Estimates, from a fitted model

compound | ML-estimated bulk modulus [GPa]
MnCoO2: 158
Ag4Sb2O5: 39.9
Rb3Bi2Cl9: 15.3
Zn6Te3As4P6: 60
Eu4S7: 76
Ni2W3N: 372
orthorhombic FeSb (No. 62): 87
Al2WO6: 232